Estimated by a model fitted to DFT

{"formula": "Al2O3", "case": "interstitial As, q = +5, θ-phase", "xc": "estimated r2SCAN", "energy barrier for diffusion (excluding formation) [eV]": 2.19}
{"formula": "GeO2", "case": "C_i in the +4 charge state, α-quartz", "xc": "surrogate HSE06", "hopping barrier for long-range diffusion [eV]": 1.39}
{"formula": "CaF2", "sg": "Fm-3m", "case": "Sn_Ca with a neighbouring V_Ca in the 0 charge state, fluorite-type", "xc": "estimated r2SCAN", "activation energy for migration [eV]": 2.11}
{"formula": "InP", "sg": "F-43m", "case": "H on interstitial sites with charge -1, zinc-blende", "xc": "ML-estimated HSE06", "long-range migration barrier [eV]": 1.11}
{"formula": "TiC", "case": "Cu on the C site paired with a C vacancy, rock-salt", "xc": "ML-predicted r2SCAN", "migration barrier [eV]": 4.36}
{"formula": "SiGe, ordered as zinc blende (the real alloy is random)", "case": "+2 state of Ru_i", "xc": "ML-estimated r2SCAN", "long-range migration barrier [eV]": 1.28}
{"formula": "SiC", "sg": "F-43m", "case": "interstitial Sn atom in charge state +1, 3C", "xc": "surrogate HSE06", "migration enthalpy [eV]": 3.24}
{"formula": "AlAs", "sg": "F-43m", "case": "vacancy-mediated chlorine diffusion, zinc-blende, on As's site, paired with a vacancy of As, charge -1", "xc": "surrogate r2SCAN", "activation energy for migration [eV]": 2.79}
{"formula": "C", "sg": "Fd-3m", "case": "Sb migration by the interstitial mechanism, diamond-cubic, charge -1", "xc": "ML-HSE06", "migration enthalpy [eV]": 5.87}
{"formula": "HfSiO4", "sg": "I41/amd", "case": "Mn migration by the interstitial mechanism, zircon-type, charge +3", "xc": "ML-r2SCAN", "migration barrier [eV]": 0.65}
{"formula": "germanium", "case": "H substituting Ge and migrating via a Ge vacancy in charge state +1", "xc": "ML-r2SCAN", "long-range migration barrier [eV]": 1.27}
{"formula": "GaN", "sg": "P63mc", "case": "Ru in interstitial configuration with charge +4, wurtzite", "xc": "estimated HSE06", "rate-limiting migration barrier [eV]": 2.25}
{"formula": "zinc-blende GaP", "case": "interstitial Si with charge +2", "xc": "ML-estimated r2SCAN", "migration energy [eV]": 1.18}
{"formula": "In2O3", "sg": "Ia-3", "case": "H migration by the interstitial mechanism, bixbyite, charge -1", "xc": "estimated r2SCAN", "kinetic barrier to long-range diffusion [eV]": 1.43}
{"formula": "TiO2", "case": "Be_Ti with a neighbouring V_Ti in charge state -6, rutile", "xc": "surrogate r2SCAN", "long-range migration barrier [eV]": 1.42}
{"formula": "Si", "sg": "Fd-3m", "case": "In on interstitial sites [-1], diamond-cubic", "xc": "ML-r2SCAN", "rate-limiting migration barrier [eV]": 1.04}
{"formula": "ZrN", "sg": "Fm-3m", "case": "Cu migration by the vacancy mechanism, rock-salt, on N's site, paired with a vacancy of N", "xc": "surrogate r2SCAN", "rate-limiting migration barrier [eV]": 3.56}
{"formula": "AlN", "sg": "P63mc", "case": "Ag atom at an interstitial site in the +2 charge state, wurtzite", "xc": "ML-r2SCAN", "energy barrier for diffusion (excluding formation) [eV]": 1.09}
{"formula": "WSe2", "case": "Zr interstitial [+2], bulk 2H", "xc": "ML-estimated r2SCAN", "energy barrier for diffusion (excluding formation) [eV]": 1.73}
{"formula": "Sc2O3", "sg": "Ia-3", "case": "O-site Se with an adjacent O vacancy with charge +2, bixbyite", "xc": "ML-HSE06", "migration barrier [eV]": 2.12}
{"formula": "LaAlO3", "sg": "R-3c", "case": "interstitial B diffusion, rhombohedral, charge +1", "xc": "ML-r2SCAN", "rate-limiting migration barrier [eV]": 1.56}
{"formula": "HfZrO4", "sg": "Pc", "case": "Ta in interstitial configuration with charge +5, ordered ferroelectric", "xc": "estimated HSE06", "migration barrier [eV]": 2.49}
{"formula": "Cu2O", "case": "interstitial Zr with charge +4, cuprite", "xc": "surrogate r2SCAN", "rate-limiting migration barrier [eV]": 1}
{"formula": "YOF", "case": "-1 state of interstitial As atoms, rhombohedral", "xc": "ML-predicted r2SCAN", "long-range migration barrier [eV]": 1.15}
{"formula": "ZnS", "sg": "F-43m", "case": "Sb migration by the interstitial mechanism, zinc-blende, charge +3", "xc": "ML-predicted r2SCAN", "migration barrier [eV]": 1.22}
{"formula": "Y2O3", "sg": "Ia-3", "case": "P migration by the interstitial mechanism, bixbyite, charge +5", "xc": "ML-estimated r2SCAN", "migration barrier [eV]": 2.98}
{"formula": "Y3Al5O12", "sg": "Ia-3d", "case": "interstitial S atom with charge +2, garnet", "xc": "ML-estimated HSE06", "rate-limiting migration barrier [eV]": 1.31}
{"formula": "ZrO2", "case": "diffusing Cu interstitials [0], monoclinic", "xc": "ML-predicted r2SCAN", "migration energy [eV]": 1.81}
{"formula": "ZnTe", "case": "Ge on Zn moving with a neighbouring V_Zn with charge 0, zinc-blende", "xc": "ML-predicted HSE06", "energy barrier for diffusion (excluding formation) [eV]": 1.74}
{"formula": "β-Ga2O3", "case": "C_O-V_O pair with charge +2", "xc": "estimated HSE06", "migration barrier [eV]": 2.36}
{"formula": "rutile SnO2", "case": "Fe_i with charge +3", "xc": "ML-predicted r2SCAN", "hopping barrier for long-range diffusion [eV]": 0.6}
{"formula": "litharge-type SnO", "case": "Re in interstitial configuration in the +3 charge state", "xc": "surrogate HSE06", "migration barrier [eV]": 1.3}